Co2Si2Ge4Ir (C2/c, #15)
functional: ML-r²SCAN, quasi-harmonic to first order
mean linear thermal expansion coefficient at room temperature from r2SCAN: 9.7 ×10⁻⁶ K⁻¹

Pb2LaC10O3 (P21/c, #14)
functional: ML-r²SCAN
predicted electronic band gap: 0.00 eV